These calculated values have been blurred a little, so none is exact.

Approximate DFT (r2SCAN) puts the binding energy (positive if they attract) (F_O(+1) + N_O(+4) → F_O–N_O(+5)) for the N-F pair (N_O–F_O) in m-HfO₂ at -0.46 eV.
For the N-Al pair (N_O–Al_Hf) in HfO₂ (Pca2₁, No. 29), the binding energy (positive if they attract) (Al_Hf(-1) + N_O(+2) → Al_Hf–N_O(+1)) expected from approximate PBE0 is 1.7 eV.
Question: For the H-N pair (Hᵢ–N_Te) in TeZn (remark: the host may rearrange around N_Te–H_i(-2)), what is the binding energy (positive if they attract) (Fermi level at the conduction band's bottom) in approximate hybrid DFT (HSE06)? Answer: about 0.7 eV.
The approximate hybrid DFT (HSE06) value of the binding energy (positive if they attract) (Ga_Si(-1) + H_i(+1) → Ga_Si–H_i(0)) for Ga on Si's site next to interstitial H in α-quartz SiO2 (P3221) is 1.9 eV.
The approximate hybrid DFT (HSE06) value of the binding energy (positive if they attract) (Ga_Al(0) + Zr_Al(-1) → Ga_Al–Zr_Al(-1)) for the Zr-Ga pair (Zr_Al–Ga_Al) in AlN is about 0.11 eV.
In the approximate hybrid DFT (HSE06) description of the H-N pair (Hᵢ–N_O) in GaInO₄Zn (P2/m, No. 10, ordered alloy), the binding energy (positive if they attract) (N_O(-1) + H_i(+1) → N_O–H_i(0)) is 1.71 eV.
Method: approximate hybrid DFT (HSE06); property: binding energy (positive if they attract) (Fermi level at the host's own trapped hole's level); structure: the Sr-Al pair (Sr_Hf–Al_Hf) in monoclinic HfO₂ (remark: the host may rearrange around Al_Hf–Sr_Hf(+1); a lower state of Al_Hf–Sr_Hf(+1) may be missing; the host may rearrange around Al_Hf(+1); the host may rearrange around Sr_Hf(+2)); value: 0.6 eV.
For the binding energy (positive if they attract) (La_Hf(-1) + Nb_Hf(+1) → La_Hf–Nb_Hf(0)) for the Nb-La pair (Nb_Hf–La_Hf) in baddeleyite-type HfO₂, the approximate DFT (r2SCAN) value is about 0.29 eV.
Modelling the vacancy-Hf pair (V_O–Hf_Al) in alpha-Al₂O₃ (R-3c, No. 167) with approximate DFT (r2SCAN), one finds that the binding energy (positive if they attract) (Hf_Al(-1) + v_O(-2) → Hf_Al–v_O(-3)) is about 3.35 eV.
For a system consisting of Al on Zn's site next to Sn on Ga's site in InGaZnO4 (P2/m, an ordered alloy), the approximate hybrid DFT (HSE06) binding energy (positive if they attract) (Fermi level at mid-gap) is about -0.80 eV.
If approximate hybrid DFT (HSE06) is used for Be on In's site next to a vacancy of P in zinc-blende InP (F-43m), the resulting binding energy (positive if they attract) (Fermi level at the valence band's top) is about 1.2 eV.
Property: binding energy (positive if they attract) (Fermi level at the conduction band's bottom); system: the W-C pair (W_Hf–C_O) in monoclinic HfO₂ (P2₁/c, No. 14) (remark: some electrons of C_O–W_Hf(-4) may be the host's own; C_O–W_Hf can rearrange into a lower defect; some electrons of W_Hf(-3) may be the host's own); approximate hybrid DFT (HSE06) value: about -0.27 eV.
